Machine-learning estimates, not calculations

Crystal; Method; Interfacial work of separation [J m⁻²]
Ba2CaWO6(001) with an InP(100) overlayer; estimated r²SCAN+rVV10; 1.3